Calculated results with some random noise added

approximate HSE06 run on monoclinic HfO2 [P21/c], one Si atom in place of a host Hf atom next to Mg substituting for Hf finished: complex binding energy, Mg_Hf(-2) + Si_Hf(0) → Mg_Hf–Si_Hf(-2) = 0.56 eV